Machine-learning estimates, not calculations

Ca₂Ta₂O₇(110) [Fd-3m] on CsAu(110) [Pm-3m]
functional: ML-estimated r²SCAN+rVV10
interfacial work of separation: 0.52 J m-2

C(0001) [P6₃/mmc] on BP(111)B [F-43m]
functional: ML-estimated r²SCAN+rVV10
remark: this method failed a lab check: work of separation
interfacial work of separation: 0.34 J m-2

Ge₂As₂Te₅(0001) [P-3m1] on SiO₂(100) [P4₁2₁2]
functional: ML-estimated r²SCAN+rVV10
interfacial work of separation: 0.83 J m-2

Ru₅Si₃(100) [Pbam] on SrCaGe(001) [Pnma]
functional: ML-estimated r²SCAN+rVV10
remark: this method failed a lab check: work of separation
interfacial work of separation: 2.39 J m-2

NbP(101) [I4₁md] on Cu₆Sn₅(001) [C2/c]
functional: ML-estimated r²SCAN+rVV10
interfacial work of separation: 2.49 J m-2

IrO₂(110) [P4₂/mnm] on LuIr₂(110) [Fd-3m]
functional: ML-estimated r²SCAN+rVV10
interfacial work of separation: 3.54 J m-2

I4/mmm MoSi2(001) on Pnma Sr3GeO(010)
functional: ML-estimated r²SCAN+rVV10
remark: this method failed a lab check: work of separation
interfacial work of separation: 1.82 J m-2

R-3m Sr2NI(0001) on Cmc21 Gd3GaO6(110)
functional: ML-estimated r²SCAN+rVV10
interfacial work of separation: 0.28 J m-2

Fmmm Rb2P3(111) on Pm-3m SrTiO3(100)
functional: ML-estimated r²SCAN+rVV10
interfacial work of separation: 0.78 J m-2

K₂S₃(100) [Cmc2₁] on La₂O₂Te(101) [I4/mmm]
functional: ML-estimated r²SCAN+rVV10
interfacial work of separation: 0.44 J m-2

WTe₂(001) [Pmn2₁] on Ge(111) [Fd-3m]
functional: ML-estimated r²SCAN+rVV10
remark: this method failed a lab check: work of separation
interfacial work of separation: 0.54 J m-2

Fm-3m Co2FeAl(100) on R-3m NaTmS2(10-14)
functional: ML-estimated r²SCAN+rVV10
remark: this method failed a lab check: work of separation
interfacial work of separation: 2.01 J m-2

NiSb(10-10) [P6₃/mmc] on Ca₂Ge(011) [Pnma]
functional: ML-estimated r²SCAN+rVV10
remark: this method failed a lab check: work of separation
interfacial work of separation: 1.62 J m-2

NbB₂(10-11) [P6/mmm] on NbIr(100) [P4/mmm]
functional: ML-estimated r²SCAN+rVV10
interfacial work of separation: 4.1 J m-2

P6/mmm TaB2(0001) on I4/mcm Ta2Ni(101)
functional: ML-estimated r²SCAN+rVV10
interfacial work of separation: 5.11 J m-2

Al(001)/B-ended Ta₂B(001)
functional: ML-estimated r²SCAN+rVV10
remark: this method has passed no lab check, and failed one on pairs that react
interfacial work of separation: 3.43 J m-2

I4/mcm Zr2Ni(101) on P6/mmm TaB2(10-11)
functional: ML-estimated r²SCAN+rVV10
interfacial work of separation: 3.97 J m-2

Sb(0001)/O-ended PdCoO₂(0001)
functional: ML-estimated r²SCAN+rVV10
remark: this method has passed no lab check, and failed one on pairs that react
interfacial work of separation: 1.47 J m-2

Ta(110) on Ta-ended TaN(10−11) (tungsten carbide structure)
functional: ML-estimated r²SCAN+rVV10
remark: this method has passed no lab check, and failed one on pairs that react
interfacial work of separation: 4.96 J m-2

Fm-3m VN(100) on Fm-3m TbAs(100)
functional: ML-estimated r²SCAN+rVV10
interfacial work of separation: 1.28 J m-2

TaB₂(10-11) [P6/mmm] on NbIr(101) [P4/mmm]
functional: ML-estimated r²SCAN+rVV10
interfacial work of separation: 3.79 J m-2

Pm-3m Cu3Au(100) on Pm-3m TmTl(100)
functional: ML-estimated r²SCAN+rVV10
interfacial work of separation: 3.19 J m-2

HgCdTe₂(112) [P-4m2] [zincblende (110)] on YFeO₃(100) [Pnma]
functional: ML-estimated r²SCAN+rVV10
interfacial work of separation: 0.65 J m-2

VN(100) [Fm-3m] on Co₂B(110) [I4/mcm]
functional: ML-estimated r²SCAN+rVV10
interfacial work of separation: 3.49 J m-2